Crystal  Theory  Hole barrier from the film into the substrate [eV]
P-31m PbSb2O6(10-12) on F-43m CdTe(110), fit 2  ML-r²SCAN+rVV10 with HSE06 band edges  -1.77